Machine-learning estimates, not calculations

crystal; theory; remark; work of separation [J/m²]
rhombohedral HgIn(01-12)/rhombohedral Ba2BiSbO6(11-20) interface; surrogate r2SCAN+rVV10; this method failed a lab check: work of separation; 0.92
hexagonal Ti(10-11)/cubic RuAl(110) interface; surrogate r2SCAN+rVV10; -; 4.98
cubic HfRu(100)/orthorhombic ScSi(111) interface; surrogate r2SCAN+rVV10; -; 4.24
monoclinic Gd3BiO3(100)/tetragonal SrZnF4(001) interface; surrogate r2SCAN+rVV10; -; 1.2
cubic MgAl2O4(100)/tetragonal Pb2ZrTiO6(110) [perovskite (100)] interface; surrogate r2SCAN+rVV10; -; 2.1
hexagonal Os(0001)/hexagonal Sc5Ge3(0001) interface; surrogate r2SCAN+rVV10; -; 3.34
I4/mmm TaNi2(110) on Fm-3m Pt(110); surrogate r2SCAN+rVV10; -; 5.3
P4/mmm CoPt(101) on Fm-3m SrF2(111); surrogate r2SCAN+rVV10; this method failed a lab check: work of separation; 0.48
cubic LaPd3(110)/orthorhombic Y4C5(010) interface; surrogate r2SCAN+rVV10; -; 2.87
cubic PtIn2(111)/cubic Pd(100) interface; surrogate r2SCAN+rVV10; -; 2.75
cubic YRh2(110)/tetragonal IrO2(110) interface; surrogate r2SCAN+rVV10; -; 3.71
cubic TbZn(110)/hexagonal Ti(10-10) interface; surrogate r2SCAN+rVV10; -; 3.05